Rough figures, taken from calculations and perturbed at random

| Formula | Space group | Case | Method | Remark | Acceptor ionization energy (0/1-) [eV] |
|---|---|---|---|---|---|
| β-trisilicon tetranitride | - | germanium-for-silicon substitution adjacent to a boron-for-silicon substitution | approximate HSE06 | - | 1.37 |
| alpha-aluminium oxide | R-3c, No. 167 | oxygen vacancy adjacent to a chlorine-for-oxygen substitution | approximate HSE06 | the host may rearrange around Cl_O–v_O(-1) | 7.22 |
| 4H-carborundum | - | gallium-for-silicon substitution adjacent to a boron-for-silicon substitution | approximate HSE06 | - | 0.67 |